- trigonal GeO$_2$(10-10)/rhombohedral SbI$_3$(0001): ML-r²SCAN+rVV10 with HSE06 band edges VBO (GeO$_2$ − SbI$_3$) -2.92 eV
- amorphous Si53Sc39Al8 oxide: ML-r²SCAN+rVV10 (remark: a learned potential made the glass) Young modulus 88 GPa
- a-Al–P–Te (23 at.% Al, 20 at.% P and 57 at.% Te): ML-r²SCAN+rVV10 (remark: a learned potential made the glass) Young modulus 25.9 GPa
- Ag$_3$In$_4$O$_8$ [R-3m]: ML-r²SCAN bulk modulus B$_0$ 120 GPa
- Ru$_2$Si [I4/mcm], Si–Ru antisite pair, charge: 0: ML-r²SCAN close anti-site pair energy 2.04 eV
- ZnMoSi$_2$As$_4$Cl$_2$ [Pc]: ML-HSE ΔE$_f$ -0.51 eV atom⁻¹
- CoCrO$_4$ [P622]: ML-r²SCAN, quasi-harmonic to first order direction-averaged linear expansion coefficient α$_L$(300 K) computed with the r2SCAN functional 10.3 ppm/K
- CaInSn2 [P4/mmm]: ML-r²SCAN predicted energy gap 0.00 eV
- ordered Ta$_{0.75}$Nb$_{0.25}$N [F-43m]: ML-r²SCAN predicted energy gap 0.00 eV
- Ho$_2$PSe [P4/mmm], (110)-oriented surface: ML-r²SCAN+rVV10 work function Φ 2.81 eV
- Hf3Ge2 on Si(111): ML-r²SCAN with HSE06 band edges (remark: this method failed a lab check) n-type Schottky barrier height 0.37 eV
- BaB$_2$S$_4$ [P2$_1$/c], B–S antisite pair, charge: 0: ML-r²SCAN+rVV10 close anti-site pair energy 5.32 eV